Output of a DFT surrogate (not first-principles results)

ML-DFT-HSE06 run on CaTlB3O7 in Cmme finished: refractive index = 1.89
ML-DFT-r2SCAN run on triclinic BaZr(PO₄)₂ in P-1 finished: refractive index = 1.74
ML-DFT-HSE06 run on Li3VGeO11 in C2/m finished: refractive index = 1.74
ML-HSE06, on the structure from r2SCAN+U, of the electrons alone, at long wavelengths run on orthorhombic HfTi₂Mn₂SiO₁₀ in Pnma finished: refractive index = 2.05
ML-DFT-r2SCAN run on triclinic FeGeSi₃₀ in P1 finished: refractive index = 3.89
ML-r2SCAN+U and HSE06 run on pyroxene CaCoGe₂O₆ finished: refractive index = 1.84
ML-DFT-HSE06 run on CaZnGe2As4 in I-4 finished: refractive index = 3.31
ML-DFT-HSE06 run on Al6Cr2O15 in Pmn21 finished: refractive index = 1.78
ML-DFT-r2SCAN run on monoclinic Tl₂WSe₄ in C2 finished: refractive index = 2.88
ML-r2SCAN+rVV10 and PBEsol+U run on orthorhombic GaCrS₃ in Cmc2₁ finished: refractive index = 2.92
ML-HSE06, of the electrons alone, at long wavelengths run on monoclinic Mg₄Ti₃O₁₀ in C2 finished: refractive index = 1.96
ML-DFT-r2SCAN run on cubic ordered BeZn₁₀.₅Hg₀.₅Se₁₂ in F-43m finished: refractive index = 2.57
ML-r2SCAN+U and HSE06 run on monoclinic AgErO₂ in C2/m finished: refractive index = 2.04
ML-DFT-r2SCAN run on KRbSnH12N6 in P21 finished: refractive index = 1.648
ML-DFT-HSE06 run on La8Co3Ni3O18 in C2/c finished: refractive index = 2.14
ML-DFT-HSE06 run on rhombohedral ordered Hg₀.₂₅Cd₀.₇₅Se₂ in R-3 finished: refractive index = 2.93
ML-r2SCAN and r2SCAN+rVV10 run on triclinic ZnInGaTeS₃ in P1 finished: refractive index = 2.51
ML-r2SCAN and r2SCAN+rVV10 run on triclinic Ra₂Li₃Ca₃Y₃Te₁₃ in P-1 finished: refractive index = 2.85
ML-DFT-HSE06 run on tetragonal KBaSb in P4/nmm finished: refractive index = 2.54
ML-DFT-HSE06 run on orthorhombic ordered Sn₀.₅Ge₁.₅N₃ in I2₁2₁2₁ finished: refractive index = 2.26
ML-r2SCAN+U and HSE06 run on monoclinic LaFeB₂F₁₀ in C2 finished: refractive index = 1.401
ML-r2SCAN+rVV10 and PBEsol+U run on orthorhombic ordered Mg₀.₂₅Zn₀.₇₅Te in Pmn2₁ finished: refractive index = 2.71
ML-DFT-HSE06 run on tetragonal La₃Ta₂N₅Se₂ in I4/mmm finished: refractive index = 3.10
ML-r2SCAN+U and HSE06 run on trigonal Ca₂PtO₃ in P-3m1 finished: refractive index = 2.20
ML-DFT-r2SCAN run on Mg2Zr3Mn6SnO16 in C2/m finished: refractive index = 2.06
ML-r2SCAN+U and HSE06 run on tetragonal SrZn₂MnF₈ in I-4 finished: refractive index = 1.496
ML-DFT-r2SCAN run on monoclinic NaScC₂O₆ in C2/c finished: refractive index = 1.69
ML-DFT-r2SCAN run on Si4B2S15 in Pbcn finished: refractive index = 2.06
ML-DFT-HSE06 run on monoclinic LaCsZnP₂ in C2/c finished: refractive index = 2.77
ML-PBEsol, of the electrons alone, at long wavelengths run on trigonal SrY₄Ti₄O₁₅ in P-3c1 finished: refractive index = 2.41
ML-DFT-HSE06 run on orthorhombic AcNbO₄ in Cmc2₁ finished: refractive index = 2.11
ML-r2SCAN+U and PBEsol+U run on Ba3O2(O2) in Cmcm finished: refractive index = 2.03